Estimates, from a fitted model

Table. ML-estimated Young's modulus [GPa].
ZnV = 173
Ti3AlFe = 157
Ti0.88Ta0.12C = 474
IH4Cr(BrO4)2 = 22.9
La6Ni16Ge7 (Fm-3m) = 103
Rh2Se3 = 141
Cu6Ge5 (No. 15) = 123
Hf2.83Ni2Sn0.17 = 172
HfZrTaMoC5Se = 321
Ti0.1V0.9C = 459
Ti0.066Nb0.264Al0.22Fe0.45 = 262
Ge2O (I4/mmm) = 67
Co0.36Sb3Pt0.64 = 123
HfNbZrRuVC5 = 382
SrTiSb = 71
Ba2HoTaO6 = 219